Learned estimates of DFT results for possibly hypothetical materials (not simulated directly):

formula; theory; remark; result
amorphous Ge₁₆S₆₄Se₁₁Si₉; ML-HSE06; a learned potential made the glass; estimated E_g excluding tail states 3.1 eV
amorphous As₅Te₉₅; ML-HSE06; a learned potential made the glass; estimated E_g excluding tail states 1.1 eV
amorphous As₂₃Ge₁₅S₆₂; ML-r²SCAN+D3; a learned potential made the glass; estimated E_g excluding tail states 2.3 eV
amorphous Sc₀.₃₅Si₀.₃Y₀.₂₃Al₀.₁₂O₁.₆₅; ML-r2SCAN; a learned potential made the glass; estimated bandgap with tail states 4.4 eV
amorphous Ba₀.₆₇La₀.₂₈Ta₀.₀₅O₁.₂₁₅; ML-HSE06; a learned potential made the glass; estimated bandgap with tail states 3.9 eV
amorphous Ga₀.₅₆Y₀.₂₄Sr₀.₂OxNy (N/(N+O) = 0.16); ML-r2SCAN; a learned potential made the glass; estimated bandgap with tail states 2.9 eV
amorphous Si₀.₉Mg₀.₁O₁.₉; ML-HSE06; a learned potential made the glass; estimated bandgap with tail states 5.9 eV
amorphous Si₀.₅₄Ta₀.₂₅La₀.₂₁O₂.₀₂; ML-HSE06; a learned potential made the glass; estimated bandgap with tail states 5.3 eV
amorphous Si₀.₆₆Sc₀.₃₄OxNy (N/(N+O) = 0.14); ML-HSE06; a learned potential made the glass; estimated bandgap with tail states 4.6 eV
amorphous Si₀.₄₃Mg₀.₃₃Ta₀.₁₇Ti₀.₀₇O₁.₇₅₅; ML-r2SCAN; a learned potential made the glass; estimated bandgap with tail states 3.5 eV
amorphous Si₀.₅₁Al₀.₄₉OxNy (N/(N+O) = 0.28); ML-r2SCAN; a learned potential made the glass; estimated bandgap with tail states 3.6 eV
amorphous Ge₁₈Se₃₆Si₁₂Te₃₄; ML-r²SCAN+D3; a learned potential made the glass; estimated E_g excluding tail states 1.3 eV